Sr13Ca9CuIr (P-6m2, hexagonal) by ML-r²SCAN -> ε2 at 3 eV excluding the intraband (Drude) term 2.53